Within ML-r2SCAN+rVV10, C13H11BrF3NO2 [P-1] is found to have an electron effective mass of 7.4 m_e.

Within ML-r2SCAN+U, MgVF5 [C2/c] is found to have an electron effective mass of 20.9 m_e.

Within ML-r2SCAN+rVV10, Li2HfI4Br2 [C2/m] is found to have an electron effective mass of 1.20 m_e.

Ca2MnNbO6 [C2/c] was studied in ML-r2SCAN+U, where its electron effective mass equals 1.14 m_e.

Mg2TiTa2O8 [C2/c] was studied in ML-r2SCAN+U, where its electron effective mass equals 5.3 m_e.

NaAg5F6 [C2/m] was studied in ML-DFT-r2SCAN, where its electron effective mass equals 0.49 m_e.

TcH9C12N3ClO5 [P-1] was studied in ML-r2SCAN+rVV10, where its electron effective mass equals 9.7 m_e.

Within ML-DFT-r2SCAN, Sc2Ti6MnCu3O20 [Cmc2_1] is found to have an electron effective mass of 8.2 m_e.

NaTlCaF6 [P42nm] was studied in ML-DFT-r2SCAN, where its electron effective mass equals 0.87 m_e.

NbCu3O2(SeO3)2Br [Pmmn] was studied in ML-r2SCAN+rVV10, where its electron effective mass equals 2.16 m_e.

Rb2Na2OsO6 [C2/m] was studied in ML-DFT-r2SCAN, where its electron effective mass equals 2.15 m_e.

Within ML-DFT-r2SCAN, Sr4Bi2S7 [P2_1/c] is found to have an electron effective mass of 0.51 m_e.

Within ML-DFT-r2SCAN, Na4LiPa3Pb2O14 [C2/c] is found to have an electron effective mass of 1.03 m_e.

Within ML-r2SCAN+rVV10, C11H9N3O4 [P2_1/m] is found to have an electron effective mass of 6.0 m_e.

Within ML-DFT-r2SCAN, Cs3KBe2H8 [P-3m1] is found to have an electron effective mass of 0.71 m_e.

Li2HfBr6 [P-31m] was studied in ML-r2SCAN+rVV10, where its electron effective mass equals 3.0 m_e.

CeMo2SbO9 [C2/c] was studied in ML-DFT-r2SCAN, where its electron effective mass equals 3.5 m_e.

Hg3HfSe2Cl6 [P2_1/c] was studied in ML-r2SCAN+rVV10, where its electron effective mass equals 0.86 m_e.

PtSi29N40 [P1] was studied in ML-DFT-r2SCAN, where its electron effective mass equals 8.7 m_e.

MgSc2ON2 [P2_1/m] was studied in ML-DFT-r2SCAN, where its electron effective mass equals 0.56 m_e.

K2SrMn3FeS6 [P-1] was studied in ML-DFT-r2SCAN, where its electron effective mass equals 9.8 m_e.

Ti4Cr4As3PO24 [P-1] was studied in ML-r2SCAN+U, where its electron effective mass equals 7.5 m_e.

Rb2YP2S7 [C2] was studied in ML-r2SCAN+rVV10, where its electron effective mass equals 1.16 m_e.

Within ML-HSE06 with spin-orbit coupling where it matters, over all directions, LaAg3Se3 [R-3] (carriers: electrons) is found to have an electron effective mass of 0.217 m_e.